Surrogate-model predictions

At the ML-estimated r²SCAN+rVV10 level, full-Heusler Co$_{2}$MnGe(100)/rhombohedral Ba$_{3}$Nb$_{2}$O$_{8}$(01$\bar{1}$2) (remark: this method failed a lab check: work of separation) shows a work of separation of 1.01 J/m^2.

According to ML-estimated r²SCAN+rVV10, the Re(0001)–Sr-ended SrHfO$_{3}$(010) (orthorhombic perovskite type) interface (remark: this method failed a lab check: a work of adhesion's change between two substrates) has a work of separation of 0.98 J/m^2.

At the ML-estimated r²SCAN+rVV10 level, tetragonal CuBSe$_{2}$(110)/cubic LiBr(100) shows a work of separation of 0.22 J/m^2.

At the ML-estimated r²SCAN+rVV10 level, β-DyH$_{2}$(111)/InSe(0001) [P6$_{3}$/mmc] (remark: this method failed a lab check: work of separation) shows a work of separation of 0.76 J/m^2.

According to ML-estimated r²SCAN+rVV10, face-centered cubic Pt(100)/C15 PrPt$_{2}$(111) has a work of separation of 4.51 J/m^2.

At the ML-estimated r²SCAN+rVV10 level, trigonal Ag$_{2}$F(10$\bar{1}$0)/CaF2-type NiSi$_{2}$(110) shows a work of separation of 1.51 J/m^2.

At the ML-estimated r²SCAN+rVV10 level, cubic PbS(100)/α-CaF$_{2}$(110) shows a work of separation of 0.44 J/m^2.

According to ML-estimated r²SCAN+rVV10, P-3m1 Co2AlSi2(0001) on P-62m Pd2Si(0001) has a work of separation of 3.03 J/m^2.

According to ML-estimated r²SCAN+rVV10, bct In(101)/cubic GaP(111)A (remark: this method failed a lab check: work of separation) has a work of separation of 1.27 J/m^2.

According to ML-estimated r²SCAN+rVV10, cubic V$_{3}$Si(110)/B2 NdHg(111) has a work of separation of 3.17 J/m^2.

According to ML-estimated r²SCAN+rVV10, hexagonal LaZn$_{5}$(0001)/orthorhombic BaCl$_{2}$(001) (remark: this method failed a lab check: work of separation) has a work of separation of 0.57 J/m^2.

According to ML-estimated r²SCAN+rVV10, Pm-3m VTc(100) on I4/mcm CoSn2(100) has a work of separation of 3.3 J/m^2.

According to ML-estimated r²SCAN+rVV10, D019 Ti$_{3}$Al(20$\bar{2}$1)/TiSi$_{2}$(001) [Cmcm] has a work of separation of 3.64 J/m^2.

At the ML-estimated r²SCAN+rVV10 level, tetragonal AlGaAs$_{2}$(100) [zincblende (110)]/orthorhombic AgCuS(010) shows a work of separation of 1.17 J/m^2.

According to ML-estimated r²SCAN+rVV10, TaN(10$\bar{1}$0) [P$\bar{6}$m2]/cubic PbF$_{2}$(111) (remark: this method failed a lab check: work of separation) has a work of separation of 0.78 J/m^2.

At the ML-estimated r²SCAN+rVV10 level, monoclinic NbSb$_{2}$(001)/A15 Nb$_{3}$Te(100) shows a work of separation of 3.37 J/m^2.

According to ML-estimated r²SCAN+rVV10, orthorhombic Pd$_{3}$B(001)/tetragonal Hf$_{5}$Te$_{4}$(110) has a work of separation of 2 J/m^2.

According to ML-estimated r²SCAN+rVV10, Cc Cu2SiS3(010) on Pca21 HfO2(110) has a work of separation of 1.8 J/m^2.

At the ML-estimated r²SCAN+rVV10 level, cubic Ir(111)/CsCl-type ErMg(110) shows a work of separation of 4.43 J/m^2.

At the ML-estimated r²SCAN+rVV10 level, γ-Ni(111)/hexagonal BaAg$_{5}$(0001) shows a work of separation of 2.53 J/m^2.

At the ML-estimated r²SCAN+rVV10 level, face-centered cubic Al(100)/orthorhombic perovskite BaTiO$_{3}$(100) (remark: this method failed a lab check: work of separation) shows a work of separation of 1.84 J/m^2.

At the ML-estimated r²SCAN+rVV10 level, the Co(0001)–PdSi(111) (MnP type) interface (remark: this method has passed no lab check, and failed one on pairs that react) shows a work of separation of 3.41 J/m^2.

According to ML-estimated r²SCAN+rVV10, face-centered cubic Pt(110)/pyrite CuS$_{2}$(100) has a work of separation of 2.19 J/m^2.

According to ML-estimated r²SCAN+rVV10, Pmmn Cu3Ge(001) on I-42m NiSi3P4(100) (remark: this method failed a lab check: work of separation) has a work of separation of 1.41 J/m^2.

At the ML-estimated r²SCAN+rVV10 level, body-centered cubic K(110)/full-Heusler Co$_{2}$MnSn(110) shows a work of separation of 1.06 J/m^2.

At the ML-estimated r²SCAN+rVV10 level, orthorhombic SrSn(010)/body-centered cubic V(100) shows a work of separation of 1.35 J/m^2.

According to ML-estimated r²SCAN+rVV10, cubic PdCu$_{3}$(110)/orthorhombic RbO(011) (remark: this method failed a lab check: work of separation) has a work of separation of 0.61 J/m^2.

According to ML-estimated r²SCAN+rVV10, P-6m2 WN(0001) on Im-3 CoSb3(110) (remark: this method failed a lab check: work of separation) has a work of separation of 3.27 J/m^2.

According to ML-estimated r²SCAN+rVV10, hexagonal Pt$_{2}$Ge(10$\bar{1}$1)/face-centered cubic Rh(110) has a work of separation of 3.81 J/m^2.

At the ML-estimated r²SCAN+rVV10 level, tetragonal TiAl(101)/face-centered cubic Au(111) shows a work of separation of 3.55 J/m^2.

At the ML-estimated r²SCAN+rVV10 level, tetragonal BaNb$_{7}$O$_{9}$(001)/orthorhombic FeAl$_{6}$(100) shows a work of separation of 1.73 J/m^2.

According to ML-estimated r²SCAN+rVV10, hexagonal Ru(10$\bar{1}$0)/orthorhombic SrCaSi(001) (remark: this method failed a lab check: work of separation) has a work of separation of 2.88 J/m^2.